Properties predicted by machine learning for materials that may not exist (not calculations):

Hf3Pt2CuInSn2 (Pnc2) by ML-r²SCAN → m<sub>h</sub>* 0.82 m₀
CaIrF<sub>6</sub> (R-3, No. 148), (01-12)-oriented surface, from the bulk band edges by ML-r²SCAN → ionization potential (IP) 7.08 eV
Pb(111) coating on LiTaO<sub>3</sub>(10−10) by ML-r2SCAN+rVV10 (remark: this method failed a lab check) → interfacial cleavage energy 0.35 J m⁻²
Al<sub>x</sub>Ga<sub>1−x</sub>N (x = 0.875)/In<sub>x</sub>Al<sub>1−x</sub>N (x = 0.1875) heterostructure, strained to GaN (0001) by ML-HSE06 + spin-orbit coupling (remark: this method failed a lab check) → hole barrier from Al<sub>0.875</sub>Ga<sub>0.125</sub>N into In<sub>0.1875</sub>Al<sub>0.8125</sub>N -0.19 eV
interface between Ti<sub>5</sub>Ge<sub>3</sub> and α-Ga<sub>2</sub>O<sub>3</sub>(0001) by ML-r²SCAN → interfacial energy -2.89 J m⁻²
Ca<sub>2</sub>Lu<sub>2</sub>SnIrO<sub>9</sub> (P-1, No. 2) by ML-r²SCAN → m<sub>h</sub>* 5.5 m₀
a-W<sub>0.41</sub>Mg<sub>0.18</sub>B<sub>0.41</sub> by ML-r²SCAN (remark: a learned potential made the glass) → density 10.79 g/cm^3
LaSi3N5 (P212121), at 300 K by ML-r²SCAN → isotopically pure lattice thermal conductivity 8.2 W/(m K)
Li<sub>2</sub>MgBr<sub>4</sub> (Cmmm, No. 65), aluminum substitutional on magnesium by ML-r2SCAN with HSE06 band edges (remark: further charges may be stable) → (1+/0) CTL above the VBM 4.29 eV
ZnMn<sub>10</sub>N<sub>8</sub> (C2/m, No. 12), (171)-oriented surface by ML-PBEsol → surface energy 1.42 J m⁻²
IrAsS (P2<sub>1</sub>3, No. 198) by ML-r²SCAN → r2SCAN-BTE orientationally averaged lattice thermal conductivity at 300 K in the isotopically pure limit 38 W/(m K)
In (Im-3m, No. 229), isolated Bi solute atom by ML-r²SCAN → enthalpy of solution from the pure element 0.41 eV
K<sub>4</sub>GeSiSe<sub>6</sub> (P1, No. 1), (011)-oriented surface by ML-r2SCAN+rVV10 → ionization potential (IP) 4.54 eV
SnMg<sub>2</sub>IrGa (P4/mmm, No. 123) by ML-r²SCAN → predicted E<sub>gap</sub> 0.00 eV
Al<sub>x</sub>Ga<sub>1−x</sub>As (x = 0.9375)/Si heterostructure, strained to GaAs (001) by ML-HSE06 + spin-orbit coupling (remark: this method failed a lab check) → electron barrier from Al<sub>0.9375</sub>Ga<sub>0.0625</sub>As into Si -0.66 eV
Tl3Y2ScS6 (C2/m) by ML-r2SCAN+rVV10 → predicted E<sub>gap</sub> 1.49 eV
(112) orthorhombic MoCrCaO4 surface (Pmmn, No. 59), from the bulk band edges by ML-r²SCAN → ionization potential (IP) 4.60 eV
ZnHgSn<sub>2</sub>P<sub>4</sub> (I-4, No. 82), (211)-oriented surface by ML-r²SCAN → surface energy 0.71 J m⁻²
a-Zn<sub>0.4</sub>In<sub>0.37</sub>Ga<sub>0.23</sub>O<sub>1.3</sub> by ML-r2SCAN+rVV10 (remark: a learned potential made the glass) → modulus of elasticity 101 GPa
Ru(0001) coating on KBr(110) by ML-r2SCAN+rVV10 (remark: this method failed a lab check) → interfacial cleavage energy 0.58 J m⁻²
K3Rb3Zn2H10 (I4/mcm) by ML-r²SCAN (remark: without LO-TO splitting) → highest phonon wavenumber at q = 0 (without LO–TO splitting) 1582 1/cm
Cs3AcBi2Se6 (C2/m) by ML-r2SCAN+rVV10 → shear modulus μ 18.7 GPa
Sc<sub>2</sub>ZnS<sub>4</sub> (I-4m2, No. 119) by ML-r2SCAN+rVV10 → shear modulus μ 38.8 GPa
Au(001) coating on CaWO<sub>4</sub>(112) by ML-r2SCAN+rVV10 with HSE06 band edges → n-type Schottky barrier height 1.97 eV